# Learned estimates of DFT results (not simulated directly)

ML-r2SCAN+rVV10 with HSE06 band edges gives hexagonal Ru7B3(11-20)/cubic Si(100) (remark: this method failed a lab check) an electron barrier of 0.58 eV.
ML-r2SCAN gives tetragonal Ti4Al7Cr3Co3B32 (#129) a plasma frequency of 2.55 eV.
ML-r2SCAN+rVV10 predicts that triclinic C18H20O2 (#2) has a formation energy of -0.13 eV/atom.
ML-r2SCAN with HSE06's shift predicts that amorphous 81SnO2-16.4SiO2-2.6Al2O3 (mol%) (remark: a learned potential made the glass; this method failed a lab check) has an estimated Tauc gap of 2.60 eV.
an ML model of a calculation of effective masses (r2SCAN on HSE06+D3's structure, without spin-orbit coupling) predicts that tetragonal Pd2SI2 (#141) has a mean hole mass of 1.10 mₑ.
ML-HSE06 gives monoclinic Y2Si3GeTeO14 (#9) an estimated band gap of 5.17 eV.
ML-r2SCAN gives tetragonal Ti3Mn2Ir (#123) a bulk modulus of 176 GPa.
ML-r2SCAN gives Sc4TiN4 (I4/m) a formation energy of -1.88 eV/atom.
ML-r2SCAN predicts that CuHf on amorphous ZrO2 with 7 O/nm² between them (remark: a learned potential made the glass; this method failed a lab check) has an effective work function of 3.65 eV.
ML-DD-RSH-CAM predicts that Re on W's site in WO(P2O7) (C2/m) (remark: further charges may be stable) has a transition level above valence band (+1/0) of 2.13 eV.
ML-HSEsol gives orthorhombic Li4HgTe3 (#38) an estimated band gap of 1.82 eV.
ML-r2SCAN+rVV10 predicts that the (01-12) facet of rhombohedral Ba3La3MoWS12 (#160) (from the bulk band edges) has an ionization potential of 4.17 eV.
ML-r2SCAN predicts that triclinic Zr4Sc2Ta2TiC8 (#1) has a formation energy of -0.89 eV/atom.
ML-r2SCAN predicts that tetragonal YAsO4 (#142) (remark: without LO-TO splitting) has a highest zone-center phonon of 897 cm-1.
ML-r2SCAN predicts that a neutral vacancy on the cobalt sublattice in orthorhombic Co2GeSi (#31) (Co-rich chemical potentials) has a formation energy of 1.23 eV.
ML-r2SCAN gives rhombohedral Mg2Zr3Co9Si4B3 (#166) a shear modulus of 114 GPa.
ML-r2SCAN predicts that monoclinic Ca8IrAu2 (#8) has a plasma frequency of 2.32 eV.
ML-r2SCAN gives monoclinic PbSnP4N8 (#8) a bulk modulus of 95 GPa.
ML-r2SCAN predicts that the (0 0 1) facet of tetragonal RhNi6Al (#123) has a surface energy of 2.39 J/m2.
ML-r2SCAN+rVV10 predicts that a-Hf0.55B0.45O1.291N0.323 (remark: a learned potential made the glass) has a formation energy of -2.83 eV/atom.
ML-r2SCAN predicts that amorphous 49.1SiO2-19.8B2O3-31.1ZrO2 (mol%) (remark: a learned potential made the glass) has a static dielectric constant of 6.72.
ML-RPBE gives the (1 0 -1) facet of monoclinic Mn3Pd2 (#10) an adsorption energy of CH3 by RPBE of 0.67 eV.
an ML model of a dielectric-dependent hybrid + spin-orbit coupling gives a β-Al1.25In0.25Ga0.5O3/β-(Al0.375Ga0.625)2O3 heterostructure (substrate: β-AlIn0.25Ga0.75O3(001)) (remark: this method failed a lab check) an electron barrier from the first layer into the second of -0.01 eV.
ML-DD-RSH-CAM predicts that a vacancy on the oxygen sublattice in monoclinic Sr2Mg2Ta2AlInO12 (#14) (remark: further charges may be stable) has a transition level above valence band (+1/0) of 4.83 eV.